## amorphous Sb38As25Se27S10
ML-DFT (r2SCAN) results
remark: a learned potential made the glass
dielectric constant κ (static): 26

## a-Cr7Ga21Se72
ML-DFT (r2SCAN) results
remark: a learned potential made the glass
dielectric constant κ (static): 12

## a-Cu30O8Ti62 (2.615 g/cc)
ML-DFT (r2SCAN) results
remark: a learned potential made the glass
dielectric constant κ (static): 17

## a-ZnO-TiO2-ZrO2-SiO2 (13 mol% TiO2, 12 mol% ZrO2 and 7 mol% SiO2, balance ZnO)
ML-DFT (r2SCAN) results
remark: a learned potential made the glass
dielectric constant κ (static): 16